Estimates, from a fitted model

# ML-estimated melting point T_m [kelvins]
Fe4Ge8SbPO27: 1400
SnLi4O3: 1200
I9Sb2Tl3: 640
SnAg2CoS4: 1100
Cu5N3: 1100
HgGe2: 540
Tc3Er2O9: 1900
Mn2ZnS3: 1600